{"formula": "Pd₂As/CdS(101̄0) interface", "xc": "ML-r²SCAN", "interface energy per unit area [J m-2]": 0.74}
{"formula": "Ni2In3 on β-Ga2O3(001)", "xc": "ML-r²SCAN", "interface energy per unit area [J m-2]": 1.38}
{"formula": "Nb₃Pt/AlGaN₂(101̄0) interface", "xc": "ML-r²SCAN", "interface energy per unit area [J m-2]": 1.33}
{"formula": "CoGa₃/InAlP₂(110) interface", "xc": "ML-r²SCAN", "interface energy per unit area [J m-2]": 0.85}